Machine-learning estimates, not calculations

ML-HSE06 hybrid DFT predicts that a P–Cu defect pair (P(Ge)–Cu(i)) in diamond-cubic germanium (Fd-3m) has an Eb (positive = bound) for (P(Ge)–Cu(i))^{••} formed from P(Ge)^{•} + Cu(i)^{•} of -0.31 eV.

estimated HSE06 hybrid DFT predicts that a N–Ni defect pair (NO–NiHf) in monoclinic hafnium oxide (P21/c) has an Eb (positive = bound) for (N(O)–Ni(Hf))^{•} formed from N(O)^{••} + Ni(Hf)′ of 3.01 eV.

surrogate HSE06 hybrid DFT predicts that a Cr–Na defect pair (Cr(i)–Na(i)) in wurtzite gallium nitride (P63mc) has an Eb (positive = bound) for (Cr(i)–Na(i))^{•} formed from Cr(i)^{×} + Na(i)^{•} of 0.37 eV.

estimated HSE06 hybrid DFT gives a Ge–F defect pair (Ge(C)–F(i)) in 4H-silicon carbide (P63mc) an Eb (positive = bound) for (Ge(C)–F(i))^{••} formed from Ge(C)^{•} + F(i)^{•} of 0.52 eV.

estimated HSE06 hybrid DFT gives a Cd–K defect pair (CdSi–KSi) in beta-silicon nitride an Eb (positive = bound) for (Cd(Si)–K(Si))′′′ formed from Cd(Si)′′ + K(Si)′ of -0.05 eV.

ML-predicted HSE06 hybrid DFT gives a Bi–O defect pair (BiSi–OSi) in diamond cubic silicon (Fd-3m) an Eb (positive = bound) for (Bi(Si)–O(Si))′ formed from Bi(Si)^{×} + O(Si)′ of 1.92 eV.